Rough figures, taken from calculations and perturbed at random

| crystal | space group | system | method | remark | result |
|---|---|---|---|---|---|
| alpha-Al2O3 | R-3c | Mg occupying one Al site adjacent to Ga on the Al sublattice | approximate HSE06 | - | thermodynamic 0/-1 level above the valence band 0.61 eV |
| monoclinic HfO2 | - | W_Hf-V_O complex | approximate HSE06 | - | ε(+1/0) above the valence band maximum 3.84 eV |
| 3C-SiC | F-43m | V_C-H_i pair | approximate HSE06 | - | ε(+1/0) above the valence band maximum 1.7 eV |
| zinc-blende GaAs | - | O on the As sublattice adjacent to the Ga_As substitutional defect | approximate HSE06 | at or just beyond a band edge in HSE06 | (+2/+1) level measured from the valence band maximum -0.44 eV |
| wurtzite GaN | - | Ga_i interstitial beside Fe on the Ga site | approximate HSE06 | Fe_Ga–Ga_i(+3) has rearranged away from the named sites; Fe_Ga–Ga_i(+2) has rearranged away from the named sites | transition level above valence band (+3/+2) 0.78 eV |